At the ML-r2SCAN level, Y4MgVFeCoN8 in Pmmm shows a bulk modulus K of 169 GPa.

According to ML-r2SCAN, hexagonal CuPSr in P63/mmc has a bulk modulus K of 71 GPa.